Machine-learning estimates for possibly hypothetical materials (not calculations):

an ML model of the study of a defect (r2SCAN+rVV10, against HSE06's band edges) run on SnSe2 [Ibam], Ni on Sn's site (remark: further charges may be stable) finished: defect formation energy at mid-gap under the most favorable growth conditions = 1.57 eV
ML-r2SCAN+rVV10 run on amorphous Ge39Te45Se16 (remark: a learned potential made the glass) finished: volumetric mass density = 5.18 g cm⁻³
ML-r2SCAN+rVV10 run on NiGe(011) (MnP structure) with a Ni(001) overlayer (remark: this method failed a lab check) finished: ideal work of separation = 3.33 J m-2
ML-HSE06+SOC run on Ge/Si0.0625Ge0.875Sn0.0625 on Ge0.9375Sn0.0625(001) (remark: this method failed a lab check) finished: valence band offset (Ge relative to Si0.0625Ge0.875Sn0.0625) = 0.00 eV